Output of a DFT surrogate for possibly hypothetical materials:

We ran ML-r2SCAN on amorphous hafnium strontium magnesium oxynitride (Hf₀.₄₇Sr₀.₄Mg₀.₁₃O₁.₀₁₅N₀.₃₀₃) (remark: a learned potential made the glass) and found that its static relative permittivity is 16. When amorphous Mg68In32 oxide is calculated with ML-r2SCAN (remark: a learned potential made the glass), the static relative permittivity is 12.